Estimates, from a fitted model

Columns: ML-estimated elastic stiffness c_11 [GPa]; ML-estimated enthalpy of formation ΔH_f [eV/at.]; ML-estimated characteristic Debye temperature [K]; ML-estimated hardness [GPa]
GeO1.9Te0.1, 116 -1.84 377 7.7
NiNb2Sr3O9, 250 -2.98 471 8.8
MnIF (space group P4/nmm), 60 -1.81 188 1.31
CCo2PrYb2 (space group I4/mmm), 124 -0.29 209 3.80
Bi3Yb (space group I4/mmm), 73 -0.49 129 0.85
ZnPdGd (space group P-62m), 121 -0.72 212 3.78